Surrogate-model predictions for real and hypothetical materials (not simulated directly).

[ML-r2SCAN+rVV10 with HSE06 band edges] Au(111)/Ag2SO4(001) (remark: this method failed a lab check): electron barrier = 1.8 eV
[ML-r2SCAN meta-GGA] amorphous SiO2–HfO2 dielectric stack incorporating a layer of Mo–Th–O with cation fractions of 75% Mo and 25% Th (remark: a learned potential made the glass; this method failed a lab check; the HfO2 is largely crystalline): threshold shift = -0.26 V
[ML-r2SCAN meta-GGA] amorphous Al0.47Si0.32Ti0.14Y0.07O1.73 (remark: a learned potential made the glass): estimated gap with tail states = 3.2 eV
[ML-r2SCAN+rVV10] amorphous C52Ga28H20 (mass density 2.582 g cm⁻³) (remark: a learned potential made the glass): Young's modulus = 240 GPa